Estimated by a model fitted to DFT

SiC (P63mc), vacancy-mediated Nb diffusion, 4H, on C's site, paired with a vacancy of C, charge -2
functional: ML-estimated r2SCAN
long-range migration barrier: 4.04 eV

zinc-blende ZnSe, +1 state of Pt_int
functional: surrogate HSE06
energy barrier for diffusion (excluding formation): 0.37 eV

Y2O3 (Ia-3), interstitial Cd atoms in the 0 charge state, bixbyite
functional: ML-r2SCAN
migration barrier: 0.65 eV

zinc-blende GaSb, Sn(i)(+2)
functional: ML-predicted HSE06
rate-limiting migration barrier: 1.33 eV

orthorhombic Si2N2O, Mo atom at an interstitial site in the +1 charge state
functional: estimated HSE06
migration barrier: 0.76 eV

GeO2 (P3121), interstitially diffusing I, q = -1, α-quartz
functional: ML-predicted r2SCAN
kinetic barrier to long-range diffusion: 0.35 eV

La2O3, Ni on La moving with a neighbouring V_La in charge state -2, hexagonal
functional: ML-estimated r2SCAN
long-range migration barrier: 1.98 eV

zircon, ZrSiO4, Pt interstitial [+1]
functional: estimated r2SCAN
rate-limiting migration barrier: 0.76 eV

tetragonal ZrO2, Mg in interstitial configuration carrying total charge +2
functional: estimated r2SCAN
energy barrier for diffusion (excluding formation): 2.17 eV

TiO2, -2 state of Se(i), anatase
functional: ML-estimated HSE06
migration barrier: 1.08 eV

Al2O3 (C2/m), Au migration by the interstitial mechanism, θ-phase, charge +3
functional: estimated r2SCAN
long-range migration barrier: 1.28 eV

GaP (F-43m), interstitial tungsten diffusion, zinc-blende, charge +2
functional: ML-predicted r2SCAN
migration barrier: 1.19 eV

BAs (F-43m), interstitial Au atoms [+1], zinc-blende
functional: surrogate r2SCAN
kinetic barrier to long-range diffusion: 1.08 eV

Si (Fd-3m), interstitial Br atom carrying total charge -1, diamond-cubic
functional: ML-r2SCAN
kinetic barrier to long-range diffusion: 1.02 eV

MgO, interstitial Ge atoms in the +4 charge state, rock-salt
functional: ML-r2SCAN
migration barrier: 2.38 eV

W (Im-3m), Be migration by the vacancy mechanism, bcc, on W's site, paired with a vacancy of W
functional: ML-r2SCAN
long-range migration barrier: 1.74 eV